Estimates, from a fitted model

Columns: ML-estimated fundamental gap [eV]; ML-estimated bulk modulus [GPa]; ML-estimated Debye temperature [K]
Cmcm CsErCdSe3 2.5 25 164
Ba0.92Ca0.08CeCuS3 1.8 55 268
In3EuCo2O8 2.2 170 402
Mg0.08Al2Zn0.92Se4 3.4 49 279
Mo3YCsO8 1.3 130 424
BiFeO2Br 1.9 52 214
Rb3Ga6AsW3O22 3.9 90 358
triclinic P10H8Cl3InO2 (P-1) 2.7 13 231
Zn8B5O15F 3.5 110 436
MoTlNa2RbO6 3.1 44 258
Zn0.94Ge0.06Se 2.5 62 273
CaGeSnO4.95S0.05 4.2 110 446
Tl9DyS6 1.2 25 123
Ga4Te2As2S7 2.0 26 225
AlLa4SbS9 2.3 55 274
AlS 2.6 32 323
SnAsSe 0.8 35 208
MnSbS 1.1 45 269
Eu0.9Ba0.1O 1.2 100 333
Li4BaP6O18 7.9 48 463
Ba0.1Ca0.9MgZnN2 2.5 110 518
Ga2CdSiSe6 2.6 42 224
Bi3Sb0.4As0.6O7 3.1 67 255
Sc0.25CdBi0.75S2Br 1.8 39 193
PbNi2O2.4S1.6 1.1 76 269
Zn2NaBBr2O3 5.9 29 225
As0.8P0.2 0.36 36 242
FeSe0.53S0.47 0.9 40 231
AsO0.6S0.4I 2.1 15 147
ZnAl1.96Ga0.04Se4 3.4 49 282
Ag1.96S0.7Se0.3 0.64 63 157
ZnB14Ir 2.1 210 846